# Neural-network predictions for possibly hypothetical materials

Compound	Space group	System	Method	Remark	Result
orthorhombic BaBiO₂I	Cmcm	-	ML-r2SCAN	-	electronic part of the relative permittivity (ε_el) 4.33
Pm3̄m PrMg(110) contact to I4/mmm Bi₂O₂Te(112)	-	-	ML-r²SCAN+rVV10 with HSE06 band edges	this method failed a lab check; 4f levels left out	n-type Schottky barrier -0.58 eV
Mo3Os on SiGe(110)	-	-	ML-r²SCAN with HSE06 band edges	this method failed a lab check	n-type Schottky barrier 0.66 eV
cubic CdS (cadmium sulfide)	F4̄3m	neutral Cd vacancy, cadmium chemical potential at its upper limit	ML-r²SCAN+rVV10	-	ΔE_f 4.44 eV
1L-WSSe (S side down) contacted by TiTe₂	-	-	ML-r²SCAN+rVV10	-	unrelaxed separation energy per unit area 0.27 J m-2
orthorhombic Hf₆Mg₅Y	Cmmm	-	ML-r2SCAN	-	plasma frequency ω_p 2.62 eV
cubic CdGe₂Br₆	Pa3̄	-	ML-r²SCAN, quasi-harmonic to first order	-	average linear CTE at 300 K (r2SCAN) 27.8 ppm/K
stannite Ag₂CdSnSe₄	-	Sn antisite on the Ag site	ML-HSE06	further charges may be stable	(+/0) defect level above the top of the valence band 0.68 eV
rhombohedral CdGa₄P₄S	R3m	O substitutional on P, under the most favorable growth conditions for the defect	ML-r²SCAN with HSE06 band edges	further charges may be stable	ΔH_f (E_F = E_VBM + E_g/2) 2.15 eV
tetragonal Hf₂AuZn₄Al₃	P4̄m2	-	ML-r2SCAN	-	E_f -0.29 eV per atom
orthorhombic Th₅As₄Se	Immm	-	ML-r2SCAN	without LO-TO splitting	highest optical phonon frequency at Γ 202 cm-1
HfTaCu4Al2	P-6m2	-	ML-r2SCAN	-	K_0 159 GPa
Cmcm CsCuO(110) on R3m Sb2TeSe2(0001)	-	-	ML-r²SCAN+rVV10 with HSE06 band edges	-	valence band offset E_v(CsCuO) − E_v(Sb₂TeSe₂) 0.44 eV
In5Sb3Te3	Pmm2	-	ML-r²SCANh	-	static ε_r 14.0
R3̄m Sr₃V₂O₈(011̄2)/R3̄m YOF(0001) junction	-	-	ML-r²SCAN+rVV10	this method failed a lab check	work of interfacial separation 0.90 J m-2
Pb2SnO	Cmcm	(130) surface	ML-r2SCAN	-	work function Φ 3.81 eV
MgMnNb10Mo8	I4mm	-	ML-r2SCAN	-	G-modulus 62 GPa
Pt₃In on a CdS(0001) substrate	-	-	ML-r2SCAN	-	interfacial energy 0.75 J m-2
ScAsS	P4/nmm	(211) surface	ML-r²SCAN+rVV10	-	work function Φ 4.83 eV
triclinic SrCa₃CdBi₂O₈	P1̄	-	ML-r2SCAN	-	predicted VBM–CBM gap 2.49 eV
Ta17Mo3O34	P1	-	ML-r²SCAN+U	-	effective mass of holes 7.3 mₑ
monoclinic Cu₃WSe₂O₁₀	C2/m	-	ML-r²SCAN+U	-	G-modulus 28.8 GPa
amorphous Ta49Si29Ti22 oxynitride with 21% N	-	-	ML-HSE06	a learned potential made the glass	predicted energy gap including band tails 3.36 eV
trigonal ordered Mg₀.₂Zn₀.₈Te	P3m1	-	ML-r²SCAN, quasi-harmonic to first order	-	average linear CTE at 300 K (r2SCAN) 7.7 ppm/K